Estimates for ideal, clean interfaces

formula; method; remark; result
La(001) on SrMoO4(112) (scheelite structure); estimated r2SCAN+rVV10; this method failed a lab check: a work of adhesion's change between two substrates; interface separation energy 1.3 J/m²
YB₁₂(110) (Fm3̄m)/LaAlO₃(112̄0) (R3̄c); estimated r2SCAN+rVV10; this method failed a lab check: work of separation; work of separation per unit area 2.4 J/m²